Cu5TeAs8PAu5 [R-3m, No. 166]; ML-r2SCAN meta-GGA; plasma frequency ωp 3.85 eV